Values estimated by a neural network for real and hypothetical materials (not calculations).

amorphous Ta68Ni22Ge10 oxide was studied in ML-r2SCAN with HSE06's shift (remark: a learned potential made the glass; this method failed a lab check), where its predicted Tauc gap equals 4.65 eV.
Within ML-r2SCAN with HSE06's shift, Pb0.4Si0.24La0.19Te0.17O1.505 glass (remark: a learned potential made the glass; this method failed a lab check) is found to have a predicted Tauc gap of 3.57 eV.